formula & symmetry & functional & result \\
\hline
Cd2 Mn3 Sb1 & Pm & ML-r2SCAN meta-GGA & elastic stiffness constant C$_{33}$ 109 GPa \\
SrRhCoAs2 & P3m1 & ML-r2SCAN meta-GGA & density of states at the Fermi level 0.482 per eV per atom \\
Ag1 Sc2 Zn9 & P4/mmm & ML-r2SCAN meta-GGA & ω$_p$,max 5.54 eV \\
Fe1 Nb1 O5 Sr1 & C2/c & ML-r2SCAN with spin–orbit coupling & VB spin splitting 0.00 meV \\
O2 Y1 & I4$_1$/amd & ML-r2SCAN meta-GGA & bulk modulus (K) 136 GPa \\
Pt1 Ru1 Zr6 & I4/mmm & ML-r2SCAN meta-GGA & ε″(633 nm) 25.4 \\
Ge2 Nb4 Si1 Te1 & Im-3m & ML-r2SCAN meta-GGA & density of states at the Fermi level 0.545 per eV per atom \\
Lu2TlSbO6 & Fddd & ML-r2SCAN meta-GGA & polaron binding energy for holes 219 meV \\
Cu1 Ni2 Sc4 Y4 & P1 & ML-r2SCAN meta-GGA & density 4.66 g/cm^3 \\
AuYIrGe2 & C2/m & ML-r2SCAN meta-GGA & ρλ along the worst axis 29.1 ×10⁻¹⁶ Ω m² \\
Al2 Ge1 O6 Ra1 & R-3 & ML-r2SCAN meta-GGA & hole effective mass along c 3.2 m_0 \\
In0.1875Ga0.8125P/Ge on GaAs(110) & - & ML-HSE06 with spin–orbit coupling & predicted band gap E$_g$ of In$_{0.1875}$Ga$_{0.8125}$P 1.90 eV \\